RuAuF$_6$ (#14); ML-r2SCAN; estimated bandgap energy: 0.64 eV